Task: estimate the ML-r2SCAN+rVV10 result for Bi₃AsSe₆ in Cmc2₁, no. 36.
Answer: energy of the next conduction band above the lowest one 0.1 eV

Task: estimate the ML-r2SCAN result for TaK₂SbO₆ in Fm3̄m, no. 225.
Answer: energy of the next conduction band above the lowest one 1.1 eV

Task: estimate the ML-r2SCAN result for RbCsSbF₅ in Cmcm, no. 63.
Answer: energy of the next conduction band above the lowest one 0.1 eV

Task: estimate the ML-r2SCAN result for WSnTc₂SrRa₂O₁₄ in P1̄, no. 2.
Answer: energy of the next conduction band above the lowest one 0.1 eV

Q: What does ML-r2SCAN+rVV10 give for BiCa₄O₂At in I4/mmm, no. 139?
A: The energy of the next conduction band above the lowest one is 0.2 eV.

Task: estimate the ML-r2SCAN result for Lu₄Sr₃S₃O₁₄ in R3̄, no. 148.
Answer: energy of the next conduction band above the lowest one 0.1 eV

Q: What does ML-r2SCAN+rVV10 give for CdMgTeSe in R3m, no. 160?
A: The energy of the next conduction band above the lowest one is 1.4 eV.

Q: What does ML-r2SCAN+rVV10 give for K₃ClTe in Pm3̄m, no. 221?
A: The energy of the next conduction band above the lowest one is 1.0 eV.

Q: What does ML-r2SCAN+rVV10 give for K₂O in Fm3̄m, no. 225?
A: The energy of the next conduction band above the lowest one is 3.6 eV.

Task: estimate the ML-r2SCAN result for CaGa2GeO6 in C2/c.
Answer: energy of the next conduction band above the lowest one 2.4 eV

Q: What does ML-r2SCAN+rVV10 give for Ho₂Se₂S in I2₁2₁2₁, no. 24?
A: The energy of the next conduction band above the lowest one is 0.7 eV.

Task: estimate the ML-r2SCAN+rVV10 result for K₂AsBr₅ in P2₁, no. 4.
Answer: energy of the next conduction band above the lowest one 0.2 eV

Q: What does ML-r2SCAN give for K3In2AsP2O12 in C2/c?
A: The energy of the next conduction band above the lowest one is 1.2 eV.

Task: estimate the ML-r2SCAN+rVV10 result for Li₂NaAsCl₇F in P1̄, no. 2.
Answer: energy of the next conduction band above the lowest one 2.5 eV

Task: estimate the ML-r2SCAN result for Ge₉Pd₂PbO₂₄ in C2, no. 5.
Answer: energy of the next conduction band above the lowest one 0.3 eV

Task: estimate the ML-r2SCAN+rVV10 result for CeRb₂Br₄Cl₂ in C2/m, no. 12.
Answer: energy of the next conduction band above the lowest one 0.1 eV

Q: What does ML-r2SCAN give for Rh3CuSnS7 in P63?
A: The energy of the next conduction band above the lowest one is 0.1 eV.

Q: What does ML-r2SCAN+rVV10 give for Ca₂LiSbI₈ in P2/m, no. 10?
A: The energy of the next conduction band above the lowest one is 0.2 eV.

Q: What does ML-r2SCAN give for monoclinic double perovskite HfMgLa₂O₆?
A: The energy of the next conduction band above the lowest one is 0.0 eV.

Task: estimate the ML-r2SCAN result for U₂Ag₂O₇ in P1̄, no. 2.
Answer: energy of the next conduction band above the lowest one 0.1 eV

Q: What does ML-r2SCAN+rVV10 give for LaLi₂CsI₆ in I4₁22, no. 98?
A: The energy of the next conduction band above the lowest one is 0.0 eV.

Q: What does ML-r2SCAN+rVV10 give for CeFr₂SiTe₄ in P2/m, no. 10?
A: The energy of the next conduction band above the lowest one is 0.2 eV.

Task: estimate the ML-r2SCAN+rVV10 result for Ca6Bi2AsP in P21/c.
Answer: energy of the next conduction band above the lowest one 0.2 eV

Task: estimate the ML-r2SCAN result for NiNaClO₆ in P312, no. 149.
Answer: energy of the next conduction band above the lowest one 0.2 eV